ML-r²SCAN+D3 gives non-crystalline Te-Se-Sb (38 at.% Se and 19 at.% Sb, balance Te) (remark: a learned potential made the glass) a ΔE_form of -0.01 eV atom⁻¹.
ML-r²SCAN predicts that amorphous Al54Ta46 oxide (remark: a learned potential made the glass) has a ΔE_form of -3.03 eV atom⁻¹.
ML-r²SCAN predicts that glassy Si₀.₅₅La₀.₃₈Ti₀.₀₇O₁.₅₇₆N₀.₁₅₆ (remark: a learned potential made the glass) has a ΔE_form of -3.10 eV atom⁻¹.
ML-r²SCAN gives non-crystalline Si-Mg-La-Sr-O (cation ratio Si:Mg:La:Sr = 42:30:17:11) (remark: a learned potential made the glass) a ΔE_form of -3.16 eV atom⁻¹.
ML-r²SCAN gives non-crystalline Si-Ti-Sr-O (cation ratio Si:Ti:Sr = 58:23:19) (remark: a learned potential made the glass) a ΔE_form of -3.07 eV atom⁻¹.
ML-r²SCAN predicts that glassy Si₀.₈₈Y₀.₁₂O₁.₄₃₅N₀.₃₃₇ (remark: a learned potential made the glass) has a ΔE_form of -2.58 eV atom⁻¹.
ML-r²SCAN predicts that non-crystalline Ti-Si-Mg-O (cation ratio Ti:Si:Mg = 45:35:20) (remark: a learned potential made the glass) has a ΔE_form of -2.97 eV atom⁻¹.
ML-r²SCAN predicts that amorphous Si62Sr29La9 oxynitride with 19% N (remark: a learned potential made the glass) has a ΔE_form of -2.75 eV atom⁻¹.
ML-r²SCAN predicts that non-crystalline Al40.6O56.4N3 (remark: a learned potential made the glass) has a ΔE_form of -2.99 eV atom⁻¹.
ML-r²SCAN+D3 gives non-crystalline Ga-Se-Si-As-Te (27 at.% Se, 12 at.% Si, 11 at.% As and 10 at.% Te, balance Ga) (remark: a learned potential made the glass) a ΔE_form of -0.35 eV atom⁻¹.
ML-r²SCAN predicts that amorphous Mg51Si28Sc21 oxide (remark: a learned potential made the glass) has a ΔE_form of -3.09 eV atom⁻¹.
ML-r²SCAN predicts that non-crystalline Si-Mg-Y-O (cation ratio Si:Mg:Y = 71:17:12) (remark: a learned potential made the glass) has a ΔE_form of -3.02 eV atom⁻¹.
ML-r²SCAN+D3 gives non-crystalline Ge-Se-As-Te (35 at.% Se, 14 at.% As and 10 at.% Te, balance Ge) (remark: a learned potential made the glass) a ΔE_form of -0.04 eV atom⁻¹.
ML-r²SCAN gives non-crystalline Si-Al-O (cation ratio Si:Al = 56:44) (remark: a learned potential made the glass) a ΔE_form of -2.98 eV atom⁻¹.
ML-r²SCAN gives non-crystalline Si32.8Ti2.6La1.5O43.6N19.6 (remark: a learned potential made the glass) a ΔE_form of -2.30 eV atom⁻¹.
ML-r²SCAN predicts that non-crystalline Ga28.6Sc8.7Ti4.1O47.5N11.1 (remark: a learned potential made the glass) has a ΔE_form of -2.27 eV atom⁻¹.
ML-r²SCAN+D3 predicts that amorphous Ga48Te52 (remark: a learned potential made the glass) has a ΔE_form of -0.34 eV atom⁻¹.
ML-r²SCAN predicts that amorphous As93La7 oxide (remark: a learned potential made the glass) has a ΔE_form of -1.90 eV atom⁻¹.
ML-r²SCAN predicts that non-crystalline Ta14.8Ga12.9La11.3O36.6N24.4 (remark: a learned potential made the glass) has a ΔE_form of -2.20 eV atom⁻¹.
ML-r²SCAN+D3 predicts that amorphous Ge39Sb24Si26Te11 (remark: a learned potential made the glass) has a ΔE_form of 0.00 eV atom⁻¹.
ML-r²SCAN gives amorphous Ta53Si47 oxynitride with 8% N (remark: a learned potential made the glass) a ΔE_form of -2.75 eV atom⁻¹.
ML-r²SCAN+D3 predicts that non-crystalline Te-Ge-Se-Sb-Si (29 at.% Ge, 15 at.% Se, 13 at.% Sb and 9 at.% Si, balance Te) (remark: a learned potential made the glass) has a ΔE_form of 0.01 eV atom⁻¹.
ML-r²SCAN+D3 gives non-crystalline S-As (44 at.% As, balance S) (remark: a learned potential made the glass) a ΔE_form of -0.05 eV atom⁻¹.
ML-r²SCAN predicts that non-crystalline Si25.9Sc7.2Al4.9O45.8N16.1 (remark: a learned potential made the glass) has a ΔE_form of -2.53 eV atom⁻¹.
ML-r²SCAN+D3 gives amorphous As29Ga9Ge6Se42S14 (remark: a learned potential made the glass) a ΔE_form of -0.18 eV atom⁻¹.
ML-r²SCAN+D3 predicts that non-crystalline Te-As-Ge (27 at.% As and 26 at.% Ge, balance Te) (remark: a learned potential made the glass) has a ΔE_form of 0.09 eV atom⁻¹.
ML-r²SCAN predicts that non-crystalline Si-Sr-La-O (cation ratio Si:Sr:La = 50:38:12) (remark: a learned potential made the glass) has a ΔE_form of -3.22 eV atom⁻¹.
ML-r²SCAN+D3 gives non-crystalline S-As-Ge-Ga (23 at.% As, 7 at.% Ge and 6 at.% Ga, balance S) (remark: a learned potential made the glass) a ΔE_form of -0.18 eV atom⁻¹.
ML-r²SCAN+D3 gives non-crystalline As-Te-Si (39 at.% Te and 11 at.% Si, balance As) (remark: a learned potential made the glass) a ΔE_form of 0.09 eV atom⁻¹.
ML-r²SCAN+D3 predicts that non-crystalline Se-Co-Si (11 at.% Co and 7 at.% Si, balance Se) (remark: a learned potential made the glass) has a ΔE_form of -0.18 eV atom⁻¹.
ML-r²SCAN predicts that amorphous Se85Y15 oxide (remark: a learned potential made the glass) has a ΔE_form of -1.75 eV atom⁻¹.
ML-r²SCAN predicts that non-crystalline Al-Si-Mg-Ti-O (cation ratio Al:Si:Mg:Ti = 47:37:9:7) (remark: a learned potential made the glass) has a ΔE_form of -3.02 eV atom⁻¹.